{"formula": "Mg3MnIr2", "sg": "P-3m1", "xc": "ML-r²SCAN", "intraband plasma frequency [eV]": 3.62}